For the model, the indium aluminum sulfide InAlS3 gets an ML-estimated elastic constant C11 of 59 GPa.
For the model, intermetallic FeRh4 gets an ML-estimated elastic constant C11 of 300 GPa.